However they are worded, all statements below give machine-learned estimates of the named method's results, not calculations or measurements. Some random noise has been added.

As for Zn substituting for Al neighboring a H interstitial defect in AlAs (aluminum arsenide), the association energy (neutral defects, energy cost of separating the pair) with ML-estimated HSE06 comes out at 2.7 eV.
For the binding energy for neutral pair from neutral constituents (> 0 is attractive) of substitutional Te on the C site adjacent to substitutional B on the Si site (Te_C–B_Si) in 4H-SiC, ML-estimated HSE06 yields 4.59 eV.
Based on ML-estimated HSE06, the binding energy of the complex (neutral defects, isolated defects minus complex) for a pair made of Ni at the Ce position and the vanadium interstitial in ceria (CeO₂) (Fm3̄m) is estimated at 4.3 eV.
Next is the Pd_i-C_i associate in tetragonal strontium titanium oxide, where ML-estimated HSE06 puts the pair binding energy for neutral defects (> 0 is attractive) at 2.80 eV.
Method: ML-estimated HSE06; property: association energy (neutral pair from neutral constituents, positive if bound); structure: P on Sn's site next to S on O's site in alpha-SnO (P4/nmm); value: 0.26 eV.
Within the ML-estimated HSE06 approximation, the binding energy of the complex (neutral defects, > 0 is attractive) for Si on O's site next to interstitial vanadium in rutile TiO2 (P42/mnm) takes the value 0.2 eV.
Next is the V_O–Al_i center in cubic Sc2O3, where ML-estimated HSE06 puts the binding energy of the complex for neutral defects (energy cost of separating the pair) at 1.43 eV.
Method: ML-estimated HSE06; property: E_b (neutral pair from neutral constituents, > 0 is attractive); structure: a La-site vacancy adjacent to Zr in an interstitial position in hexagonal lanthanum oxide; value: about 9.06 eV.
Modelling Re on B's site next to interstitial Zn in BN (F-43m) with ML-estimated HSE06, one finds that the pairing energy (energy cost of separating the pair) for neutral defects is 0.3 eV.
In this work, the association energy for neutral pair from neutral constituents (positive = bound) for the Na–Si complex (NaIn–SiIn) in zincblende indium(III) phosphide at the ML-estimated HSE06 level is 1.6 eV.
Going by ML-estimated HSE06, the association energy for neutral defects (positive = bound) for the Y_{Ge}–Ti_{Ge} pair in α-quartz germanium(IV) oxide should be 0.7 eV.
For a pair made of an Ag atom occupying a N lattice site and interstitial Co in sinoite (Si2N2O), the E_bind for neutral defects (energy cost of separating the pair) expected from ML-estimated HSE06 is 5.3 eV.
For reference, the ML-estimated HSE06 binding energy (positive if they attract) (between neutral defects) for the C–Pd complex (C$_\text{S}$–Pd$_\text{Zn}$) in cubic ZnS is about 3.7 eV.
With exchange and correlation described by ML-estimated HSE06, the pair binding energy for neutral pair from neutral constituents (positive if bound) for a cobalt–aluminum defect pair (Co(N)–Al(Si)) in sinoite (Si2N2O) is 1.0 eV.
What does ML-estimated HSE06 give for the association energy (neutral pair from neutral constituents, positive = bound) of Co on Ge's site next to interstitial Ru in alpha-quartz GeO2 (P3121)? 5.30 eV.
The ML-estimated HSE06 data give the binding energy (drop in energy from two distant neutral defects to one neutral pair) for a defect pair in single-layer MoTe2 with substitutional hafnium on the Te site next to the bismuth-on-Mo substitution as 1.0 eV.
ML-estimated HSE06 puts the complex binding energy (positive = bound) for neutral defects for a vacancy–F defect pair (V_O–F_i) in MgO at 8.28 eV.
